Learned estimates of DFT results for known or invented materials (not calculations).

[ML-DFT-r2SCAN] a-Ta2O5-ZrO2 (molar ratio 73.9:26.1) (remark: a learned potential made the glass): static dielectric constant ε0 = 19.6
[ML-DFT-r2SCAN] a-SiO2–La2O3 (81.7 mol% SiO2, 18.3 mol% La2O3) (remark: a learned potential made the glass): static dielectric constant ε0 = 9.5
[ML-DFT-r2SCAN] a-Se53S36P11 (remark: a learned potential made the glass): static dielectric constant ε0 = 7.04
[ML-DFT-r2SCAN] a-Te38Ge36Ag26 (remark: a learned potential made the glass): static dielectric constant ε0 = 30.2